Estimated by a model fitted to DFT

{"compound": "α-Al2O3", "space_group": "R-3c", "system": "S on O's site next to interstitial C", "method": "estimated DFT-HSE06", "remark": "shallow levels aren't counted", "E(2-/1-) - E_VBM [eV]": 5.59}
{"compound": "monoclinic zirconia", "system": "lanthanum at the zirconium position adjacent to interstitial oxygen", "method": "ML-predicted DFT-HSE06", "remark": "shallow levels aren't counted", "E(1+/2+) - E_VBM [eV]": 0.56}